Crystal, Symmetry, Functional, Predicted VBM–CBM gap [eV]
RhSe2, C2/m, ML-HSE06, 0.00
KSrThCl6 (potassium strontium thorium chloride), "P-6, hexagonal", ML-HSE06, 2.24
SrPaCl6 (strontium protactinium chloride), "R-3, rhombohedral", ML-HSE06, 3.35
intermetallic Ba8CuBi5, "I-4, tetragonal", ML-HSE06, 0.97
Li2Hf4Te9 (lithium hafnium telluride), "P321, trigonal", ML-HSE06, 0.62
CsLi4Zr2Mo3F13, "P-6m2, hexagonal", ML-HSE06, 1.92
Rb2KInF6, P21/c, ML-HSE06, 7.71
Hf15ZrO32, P1, ML-HSE06, 5.86
Ca11H12F2N4O3, "P21, monoclinic", ML-HSE06, 3.98
SrHf2Mg2Zn3S10, Cc, ML-HSE06+D3, 2.21
C16H16Cl2O2S, "P-1, triclinic", ML-HSE06, 4.26
B2Te3, R3c, ML-DD-RSH-CAM, 1.90